Ba2MgTeO6 (Pnma) | ML-r²SCAN (remark: without LO-TO splitting) | highest-frequency Γ mode without LO–TO splitting: 742 cm-1
GaRhSe3 (Pnma) | ML-r²SCAN (remark: without LO-TO splitting) | highest-frequency Γ mode without LO–TO splitting: 287 cm-1
Al4Ga3Sb4As5 (P21/m) | ML-r2SCAN+rVV10 (remark: without LO-TO splitting) | highest-frequency Γ mode without LO–TO splitting: 376 cm-1
La3SbCl6 (P-1) | ML-r²SCAN (remark: without LO-TO splitting) | highest-frequency Γ mode without LO–TO splitting: 238 cm-1
Ba7Sr7CrFe7F53 (P2/m) | ML-r2SCAN+U (remark: without LO-TO splitting) | highest-frequency Γ mode without LO–TO splitting: 602 cm-1
ZnCrVO4 (Imma) | ML-r2SCAN+U (remark: without LO-TO splitting) | highest-frequency Γ mode without LO–TO splitting: 674 cm-1
Ca3U2O9 (R-3c) | ML-HSE06 (remark: without LO-TO splitting) | highest-frequency Γ mode without LO–TO splitting: 807 cm-1
Li2Te (P41212) | ML-r2SCAN+rVV10 (remark: without LO-TO splitting) | highest-frequency Γ mode without LO–TO splitting: 366 cm-1
AgGeO(SbO4) (C2/c) | ML-r²SCAN (remark: without LO-TO splitting) | highest-frequency Γ mode without LO–TO splitting: 859 cm-1
Sr2ZnC6O6N6 (R-3) | ML-r²SCAN (remark: without LO-TO splitting) | highest-frequency Γ mode without LO–TO splitting: 1570 cm-1
FeS2 (Pnnm) | ML-r²SCAN (remark: without LO-TO splitting) | highest-frequency Γ mode without LO–TO splitting: 474 cm-1
Ra3As3PSe13 (P-1) | ML-r²SCAN (remark: without LO-TO splitting) | highest-frequency Γ mode without LO–TO splitting: 395 cm-1
Sr3N2 (R-3c) | ML-r2SCANh (remark: without LO-TO splitting) | highest-frequency Γ mode without LO–TO splitting: 410 cm-1
ZnSnSe3 (P2221) | ML-r2SCAN+rVV10 (remark: without LO-TO splitting) | highest-frequency Γ mode without LO–TO splitting: 255 cm-1
BaSrCdCu3F12 (P1) | ML-r²SCAN (remark: without LO-TO splitting) | highest-frequency Γ mode without LO–TO splitting: 524 cm-1
HfAl2Co3PdAs4 (Pm) | ML-r²SCAN (remark: without LO-TO splitting) | highest-frequency Γ mode without LO–TO splitting: 349 cm-1